Within ML-r2SCAN+rVV10 with HSE06 band edges, the cubic YPt₃ (111)/layered LiNbO₂ (0001) interface (remark: this method failed a lab check) is found to have an electron barrier of 2.18 eV.
P4/mmm FePt(001) on Pnma InSbS3(001) was studied in ML-r2SCAN+rVV10 with HSE06 band edges (remark: this method failed a lab check), where its electron barrier equals 0.48 eV.
Within ML-r2SCAN+rVV10 with HSE06 band edges, Fm-3m Pt(111) on Pna21 BeSiN2(100) (remark: this method failed a lab check) is found to have an electron barrier of 4.09 eV.
Within ML-r2SCAN+rVV10 with HSE06 band edges, the tetragonal NbP (101)/orthorhombic Ag₅SbS₄ (010) interface (remark: this method failed a lab check) is found to have an electron barrier of 0.73 eV.
Cmcm TiSi2(021) on Pn-3m Cu2O(110) was studied in ML-r2SCAN+rVV10 with HSE06 band edges (remark: this method failed a lab check), where its electron barrier equals 0.88 eV.
Within ML-r2SCAN+rVV10 with HSE06 band edges, the cubic CoSi₂ (110)/orthorhombic SiSe₂ (100) interface (remark: this method failed a lab check) is found to have an electron barrier of 0.81 eV.
the CaCu5-type ThIr₅ (0001)/orthorhombic GeAsSe (001) interface was studied in ML-r2SCAN+rVV10 with HSE06 band edges (remark: this method failed a lab check), where its electron barrier equals 1.22 eV.
the tetragonal NbAs (101)/tetragonal K₂PtCl₄ (111) interface was studied in ML-r2SCAN+rVV10 with HSE06 band edges (remark: this method failed a lab check), where its electron barrier equals 0.76 eV.
Within ML-r2SCAN+rVV10 with HSE06 band edges, P-6m2 NbN(10-10) on Ia-3 Gd2O3(110) (remark: this method failed a lab check; 4f levels left out) is found to have an electron barrier of 2.14 eV.
the cubic TiC (100)/cubic RbCaF₃ (100) interface was studied in ML-r2SCAN+rVV10 with HSE06 band edges (remark: this method failed a lab check), where its electron barrier equals 2.91 eV.
Within ML-r2SCAN+rVV10 with HSE06 band edges, the AlB2-type YSi₂ (101̄0)/fluorite-type HgF₂ (110) interface, fit 3 (remark: this method failed a lab check) is found to have an electron barrier of -0.21 eV.
Within ML-r2SCAN+rVV10 with HSE06 band edges, I4/mmm NbPd3(001) on P63/m Ge3N4(0001) (remark: this method failed a lab check) is found to have an electron barrier of 1.29 eV.